Q: What does ML-r²SCAN give for Al3 Mg1 Zn1 in No. 107?
A: The α$_s$ (opaque sample) is 25 %.

Q: What does ML-r²SCAN give for Pd6 Zn5 Zr1 in No. 152?
A: The α$_s$ (opaque sample) is 40 %.

Q: What does ML-r²SCAN give for Ba1 Ga2 Rh2 Ru1 in No. 63?
A: The α$_s$ (opaque sample) is 42 %.

Q: What does ML-r²SCAN give for ordered Ba$_{1.5}$Sr$_{1.5}$LaAu$_2$ in No. 25?
A: The α$_s$ (opaque sample) is 40 %.